{"compound": "Al9Cu9In4La4", "space_group": "Cmc21", "method": "ML-DFT-r2SCAN", "formation enthalpy [eV/atom]": -0.40}